Output of a DFT surrogate for known or invented materials (not first-principles results):

Calculations on the monolayer ZrNCl/RhTe$_{2}$ interface with ML-r2SCAN+rVV10 yield an unrelaxed work of adhesion of 0.22 J/m2.

Calculations on RbHf$_{4}$Ge$_{6}$Te$_{2}$ (space group Cmmm, orthorhombic) with ML-r2SCAN+rVV10 yield a modulus of elasticity in shear of 47.9 GPa.

Calculations on AgMgAsO$_{4}$ (space group I$\bar{4}$, tetragonal) with ML-r²SCAN yield an ε(0) of 6.10.

Calculations on the (0001) surface of K$_{2}$Ti(NH$_{2}$)$_{6}$ (space group R$\bar{3}$, rhombohedral) (from the bulk band edges) with ML-HSE yield an IP of 4.78 eV.

With ML-r2SCAN+rVV10, we obtain for the (001) surface of manganese bismuth (space group P4/nmm, tetragonal) an electron work function of 4.45 eV.

Calculations on the neutral V$_{\mathrm{S}}$ defect in ordered ZnTe$_{0.25}$S$_{0.75}$ (space group P$\bar{4}$3m, cubic) (in the sulfur-rich limit) with ML-r2SCAN+rVV10 yield a defect formation energy of 3.88 eV.

With ML-r2SCAN+rVV10, we obtain for a film of cubic BaNbO$_{3}$ (110) on tetragonal MgF$_{2}$ (101) (remark: this method failed a lab check) an ideal work of separation of 1.27 J/m2.

Calculations on Cs$_{2}$K$_{2}$OCl$_{2}$ (space group I4/mmm, tetragonal) with ML-r²SCAN yield an ε(0) of 8.9.

Calculations on the junction between Al$_{0.5625}$Ga$_{0.4375}$As$_{0.4375}$Sb$_{0.5625}$ and In$_{x}$Ga$_{1-x}$Sb (x = 0.25), coherently strained to (001)-oriented GaSb with ML-HSE06 + spin-orbit coupling (remark: this method failed a lab check) yield a conduction band offset ΔE$_{c}$ (positive if lower in Al$_{0.5625}$Ga$_{0.4375}$As$_{0.4375}$Sb$_{0.5625}$) of -0.24 eV.

With ML-HSE06 + spin-orbit coupling, we obtain for InSb/In0.3125Al0.3125Ga0.375Sb on GaSb(001) (remark: this method failed a lab check) a valence band offset ΔE$_{v}$ (positive if lower in In$_{0.3125}$Al$_{0.3125}$Ga$_{0.375}$Sb) of 0.33 eV.

Calculations on the H$_{\mathrm{i}}$ defect in mercury sulfide (space group F$\bar{4}$3m, cubic) with ML-r2SCAN+rVV10 with HSE06 band edges (remark: further charges may be stable) yield a (+1/0) charge transition level above the VBM of 0.37 eV.

Calculations on a-Co–Ta–Zr (81 at.% Co, 16 at.% Ta and 3 at.% Zr) with ML-r²SCAN (remark: a learned potential made the glass) yield a ΔE$_{form}$ of 0.05 eV/atom.